Estimates, from a fitted model

For each compound: ML-estimated volume per atom [Å^3]; ML-estimated Debye temperature θ_D [K]
Na<sub>0.7</sub>K<sub>0.3</sub>Nb<sub>4</sub>O<sub>5</sub>F 12.65, 470
SrZnAsHO<sub>5</sub> 11.91, 400
Co<sub>3</sub>PdS<sub>3</sub>Cl 15.77, 310
Bi<sub>5</sub>AsO<sub>10</sub> 15.67, 240
CeHfO<sub>4</sub> 12.65, 440
B<sub>3</sub>Na<sub>3</sub>Nd<sub>2</sub>O<sub>9</sub> (P2<sub>1</sub>/c, monoclinic) 12.09, 420
Li<sub>2</sub>O<sub>7</sub>P<sub>2</sub>Sr 12.38, 470
ZnTe2Br2O12 14.50, 290
CaWF<sub>6</sub> 17.62, 250
CdH<sub>4</sub>Pb<sub>2</sub>C<sub>6</sub>N<sub>6</sub>S<sub>8</sub> 17.54, 190
MgH3I2O8 12.26, 300
AgFeAsO4(OH) (P-1) 11.55, 350
Br<sub>8</sub>H<sub>8</sub>Li<sub>5</sub>O<sub>5</sub>Re<sub>2</sub> (P2<sub>1</sub>/c, monoclinic) 17.02, 180
Ca<sub>2</sub>HoP<sub>2</sub> 24.4, 330
Gd<sub>5</sub>Pd<sub>3</sub> (I4/mcm, tetragonal) 24.9, 170
Ba2FeICl6 28.8, 180
MnAsH<sub>3</sub>CO<sub>7</sub> 10.49, 390
Na<sub>2</sub>Be<sub>2</sub>Ge<sub>4</sub>H<sub>4</sub>O<sub>13</sub> (P-1, triclinic) 11.18, 440
K7Fe7P8O34 13.77, 440
LiGaSbF<sub>9</sub> 12.43, 330
Gd<sub>6</sub>CoSb<sub>2</sub> 27.4, 200
PbH<sub>8</sub>C<sub>4</sub>Se<sub>2</sub>Cl<sub>2</sub> 14.18, 180
Na3Co2RuO6 10.58, 440
ZnH<sub>5</sub>C<sub>2</sub>ClO<sub>4</sub> 10.71, 310